| compound | space group | theory | bulk elastic modulus [GPa] |
|---|---|---|---|
| C2H12O4S | P21/c | ML-r2SCAN+rVV10 | 14 |
| As4 La1 Pt2 | I4/mmm | ML-r2SCAN | 108 |
| Fe2 La1 Ni4 Si12 Ta16 | Im-3 | ML-r2SCAN | 202 |
| Ca1 N8 Si6 V1 | Fm-3m | ML-r2SCAN | 220 |
| Mg1 Ni2 Sn2 | P-1 | ML-r2SCAN | 97 |
| Mg8 Pd1 | I4/mmm | ML-r2SCAN | 46 |
| Ge1 La2 Rh4 Sb3 | P-4m2 | ML-r2SCAN | 127 |
| O2 Th1 | Fm-3m | ML-r2SCAN+U | 201 |
| HfZn2Ga5 | C2/m | ML-r2SCAN | 85 |
| C4 Cr1 Hf2 Nb1 | R-3m | ML-r2SCAN | 252 |
| C3 Ga3 Mo2 V4 | Pm | ML-r2SCAN | 194 |
| Cu3 Pd2 | P21/c | ML-r2SCAN | 170 |
| Mn3 Ni3 Si1 | Imm2 | ML-r2SCAN | 145 |
| C2 Sc1 Ta1 | R-3m | ML-r2SCAN | 244 |
| P1 Pr1 S1 Te2 | P3m1 | ML-r2SCAN+rVV10 | 29 |
| Ba12 O1 S4 Se7 | P-3m1 | ML-r2SCAN+rVV10 | 43 |
| As1 Ni1 O6 Sr2 | Fm-3m | ML-r2SCAN+U | 153 |
| Ba5 Bi1 O1 Sb2 | Pnma | ML-r2SCAN | 30 |
| Ba1 Ga1 Mn2 O4 | C2/m | ML-r2SCAN | 94 |
| Al2 H5 Mn1 | I4mm | ML-r2SCAN | 73 |
| Be1 Cd1 S4 Zn2 | I-43m | ML-r2SCAN+rVV10 | 80 |
| GaMo3S3 | P-3 | ML-r2SCAN+rVV10 | 57 |
| Mg2 O14 Ra3 V3 | P-1 | ML-r2SCAN | 59 |
| In1 Sb2 Te4 | R-3m | ML-PBEsol | 34 |
| F3 K1 O1 Se1 | P42/n | ML-r2SCAN | 19 |
| Al1 Ca1 P1 | Pnma | ML-r2SCAN | 63 |
| C1 Mn3 Si1 | Cmcm | ML-r2SCAN | 160 |
| Ca3 S4 Se8 Si3 Zn3 | Cmc21 | ML-r2SCAN | 43 |
| Sb1 Si1 Te4 | P-1 | ML-r2SCAN | 13 |
| Se1 Sn1 Te3 Y2 | P-1 | ML-r2SCAN | 34 |
| Cr1 S6 Ti2 V2 | R-3 | ML-r2SCAN | 87 |
| Ni8 Zn1 | Pca21 | ML-r2SCAN | 205 |